Approximate values from a learned model for materials that may not exist

ML-r2SCAN meta-GGA predicts that La8Al in P6/mmm has a formation energy from the elements of -0.08 eV per atom.